Approximate values: calculated results with some random noise added.

For GaN/Al0.1875Ga0.8125N on Al0.1875Ga0.8125N(0001), we find the approximate HSE06 with spin–orbit coupling electron barrier from the first layer into the second to be about 0.2 eV.
Going by approximate HSE06 with spin–orbit coupling, the hole barrier from the first layer into the second for a GaAs$_{0.125}$P$_{0.875}$/AlP heterostructure grown on Al$_{0.625}$Ga$_{0.375}$P(001) should be 0.59 eV.
For an oxygen divacancy (Va$_{O}$–Va$_{O}$) in antiferrodistortive strontium titanium trioxide (remark: sensitive to the host's soft mode; the perfect host can distort, which the reference lacks; v_O–v_O(+4) may not be converged), the binding energy (positive if they attract) (v_O(+2) + v_O(+2) → v_O–v_O(+4)) at the approximate HSE level of theory is about -0.1 eV.
With exchange and correlation described by approximate HSE, the binding energy (positive if they attract) (between neutral defects) for the Ge-Y pair (Ge$_{Zr}$–Y$_{Zr}$) in monoclinic zirconium(IV) oxide is 0.80 eV.
Modelling the Zr-vacancy pair (Zr$_{Al}$–Va$_{N}$) in w-aluminium nitride (remark: Zr_Al–v_N(+4) may not be converged; at or just beyond a band edge in HSE06) with approximate HSE, one finds that the transition level above valence band (+4/+3) is 0.46 eV.
